Surrogate-model predictions

Compound; Method; Remark; W_sep [J/m2]
Pm-3m RuAl(100) on P63mc GaN(10-10); ML-predicted r²SCAN+rVV10; this method failed a lab check: work of separation; 3
I4/mmm Ba4Sb2O(001) on F-43m ZnTe(100); ML-predicted r²SCAN+rVV10; -; 0.8
P4_2/mnm FeF2 (110) grown on P4_2/ncm AuBr (001); ML-predicted r²SCAN+rVV10; -; 0.2
I41/amd WB(001) on P6/mmm YB2(10-11); ML-predicted r²SCAN+rVV10; -; 3.2
Fd-3m LiGa(111) on P63/mmc Nb2GaC(0001); ML-predicted r²SCAN+rVV10; -; 2.5
Fm-3m Ca (111) grown on Fm-3m Ac (111); ML-predicted r²SCAN+rVV10; -; 1.2
Pnma Sr3GeO (100) grown on Cmc2_1 BaZnF4 (010); ML-predicted r²SCAN+rVV10; -; 0.8
Pm-3m ThRh3 (100) grown on I4_1/amd Mo2N (100); ML-predicted r²SCAN+rVV10; -; 5.1